Machine-learning estimates, not calculations

crystal; method; work per unit area to separate the interface into two free surfaces [J/m2]
Cc Cu2SiS3(010) on F-43m SiC(110); ML-predicted r2SCAN+rVV10; 1.73